At the ML-r2SCAN+rVV10 level, BaSO$_4$(001) covered by Au(001) (remark: this method failed a lab check) shows a work of interfacial separation per unit area of 0.4 J/m^2.